Formula  Space group  Method  Result
C$_{9}$H$_{10}$O$_{2}$  P2$_{1}$, No. 4  ML-r²SCAN+rVV10  effective mass of electrons 5.8 m₀
half-Heusler LiZnN(100) on a tetragonal BaAu$_{2}$O$_{4}$(112) substrate  -  ML-r²SCAN+rVV10 with HSE06 band edges  hole barrier from the film into the substrate 1.34 eV